Values estimated by a neural network (not calculations).

Formula & Functional & Result \\
\hline
In₀.₁₈₇₅Al₀.₁₂₅Ga₀.₆₈₇₅As–AlAsP (P fraction 0.375) heterointerface grown on Ge(110) & ML-HSE06 with spin–orbit coupling & estimated energy gap of the first layer 1.25 eV \\
GeTe(111) (Fm-3m)/Ba₃MgNb₂O₉(11-20) (P-3m1) heterostructure & ML-r²SCAN+rVV10 with HSE06 band edges & CBM of the film relative to the substrate -0.18 eV \\